Surrogate-model predictions

{"formula": "Fm-3m Th(111) on Pm-3m HfRu(110)", "xc": "ML-r2SCAN+rVV10", "work of separation W_sep [J/m²]": 3.23}